Calculated results with some random noise added

As_int, q = 0 in MoS2 (space group P63/mmc) (bulk 2H, unpaired electrons: 1) was studied in approximate HSE06 (remark: r2SCAN's barrier changed by -0.16 eV from the smaller supercell to the larger, so it may not be converged in the cell's size; By r2SCAN's final energies the form with 3 unpaired electrons is 0.04 eV lower, but its own barrier failed a test), where its long-range migration barrier (within the (0 0 1) plane) equals 0.13 eV.
Ta_int in the +5 charge state in HfZrO4 (space group Pc) (ordered ferroelectric) was studied in approximate r2SCAN (remark: The r2SCAN search in the smaller supercell gave a path whose top lies 0.3 eV above this path's highest saddle in that same cell; r2SCAN's barrier changed by -0.65 eV from the smaller supercell to the larger, so it may not be converged in the cell's size), where its migration barrier (along [1 0 -1]) equals 2.37 eV.